Machine-learning estimates, not calculations

At the ML-r²SCAN+rVV10 level, Cmc21 Ag2GeS3(100) on P21/c HfO2(11-1) shows a work of separation (WoS) of 0.42 J/m².
At the ML-r²SCAN+rVV10 level, the interface between Tl (0001) and N-terminated MoN (11−20) (δ-MoN structure) (remark: this method has passed no lab check, and failed one on pairs that react) shows an interfacial cleavage energy of 0.85 J/m².
According to ML-r²SCAN+rVV10, Pbca PdSe2(001) on F-43m ZnSe(110) has a work of separation (WoS) of 0.3 J/m².
According to ML-r²SCAN+rVV10, the interface between CuAu (101) and NbN (001) (rock salt structure) (remark: this method has passed no lab check, and failed one on pairs that react) has an interfacial cleavage energy of 1.83 J/m².
According to ML-r²SCAN+rVV10, P63/mmc Zn(0001) on P63mc MgTe(10-10) (remark: this method failed a lab check: work of separation) has a work of separation (WoS) of 0.63 J/m².
According to ML-r²SCAN+rVV10, a hexagonal ZrB₂ (11-20)/rhombohedral InF₃ (01-12) junction (remark: this method failed a lab check: work of separation) has a work of separation (WoS) of 1.76 J/m².
At the ML-r²SCAN+rVV10 level, a cubic Si (100)/orthorhombic ScAlN₂ (010) [wurtzite (10-10)] junction shows a work of separation (WoS) of 2.23 J/m².
According to ML-r²SCAN+rVV10, a cubic PrB₆ (111)/tetragonal TaO₂ (101) junction has a work of separation (WoS) of 1.91 J/m².
According to ML-r²SCAN+rVV10, a cubic PtSn₂ (110)/cubic TiN (100) junction has a work of separation (WoS) of 1.03 J/m².
According to ML-r²SCAN+rVV10, the interface between La (111) and Pd₂Si (10−11) (Fe2P structure) (remark: this method has passed no lab check, and failed one on pairs that react) has an interfacial cleavage energy of 3.03 J/m².
According to ML-r²SCAN+rVV10, an orthorhombic Mo₂C (101)/hexagonal Ti (0001) junction has a work of separation (WoS) of 5.23 J/m².
At the ML-r²SCAN+rVV10 level, a trigonal NiTe₂ (0001)/rhombohedral BiI₃ (0001) junction (remark: this method failed a lab check: work of separation) shows a work of separation (WoS) of 0.25 J/m².
According to ML-r²SCAN+rVV10, a perovskite LaRhO₃ (001)/cubic Rb₂S (110) junction has a work of separation (WoS) of 1 J/m².
According to ML-r²SCAN+rVV10, the interface between Cd (0001) and Li₃PO₄ (010) (lithiophosphate structure) (remark: this method failed a lab check: a work of adhesion's change between two substrates) has an interfacial cleavage energy of 0.37 J/m².
At the ML-r²SCAN+rVV10 level, a hexagonal MoSe₂ (0001)/orthorhombic SrHfO₃ (001) junction shows a work of separation (WoS) of 0.4 J/m².
At the ML-r²SCAN+rVV10 level, an α-Al (111)/rhombohedral RbTbS₂ (10-14) junction (remark: this method failed a lab check: work of separation) shows a work of separation (WoS) of 0.62 J/m².
According to ML-r²SCAN+rVV10, a M'-GdTaO₄ (001)/cubic Cu₃TaS₄ (110) junction has a work of separation (WoS) of 0.66 J/m².
According to ML-r²SCAN+rVV10, a cubic Laves phase ZrW₂ (100)/cubic ZnS (100) junction (remark: this method failed a lab check: work of separation) has a work of separation (WoS) of 3.64 J/m².
According to ML-r²SCAN+rVV10, I4/mmm TiGa3(112) on Cmc21 Ca3Ti2O7(110) (remark: this method failed a lab check: work of separation) has a work of separation (WoS) of 1.27 J/m².
At the ML-r²SCAN+rVV10 level, a cubic MgS (100)/cubic BN (100) junction shows a work of separation (WoS) of 2.16 J/m².
At the ML-r²SCAN+rVV10 level, Cmcm ZrSi2(021) on R-3m Sb(0001) shows a work of separation (WoS) of 0.75 J/m².
According to ML-r²SCAN+rVV10, the interface between Ga (010) and Zr-terminated Zr₂SnC (0001) (211 MAX structure) (remark: this method has passed no lab check, and failed one on pairs that react) has an interfacial cleavage energy of 3.56 J/m².
At the ML-r²SCAN+rVV10 level, a cubic C (110)/half-Heusler YNiSb (110) junction shows a work of separation (WoS) of 2.82 J/m².
According to ML-r²SCAN+rVV10, R-3c TeO3(01-12) on Pnma YAlO3(100) has a work of separation (WoS) of 2.78 J/m².